Approximate values from a learned model for real and hypothetical materials (not calculations).

Calculations on rhombohedral KCd2Zn2P3 (R-3m) with ML-r²SCAN shifted to the HSE06 gap yield a birefringence value (Δn) at λ = 589 nm of 0.37.
Calculations on orthorhombic Sr2MgZrS5 (Cmc21) with ML-r2SCAN meta-GGA yield a highest thickness-shear piezoelectric coupling K² of 2.5 %.
With ML-r2SCAN meta-GGA, we obtain for tetragonal Ca4CAsSe2 (I4/mmm) a mean interband ε″ (800–2500 nm) of 3.9.
Calculations on orthorhombic Sr2LiSn4Ir4 (Pmma) with ML-r2SCAN meta-GGA yield a resistivity × MFP along the best axis of 15.3 ×10⁻¹⁶ Ω m².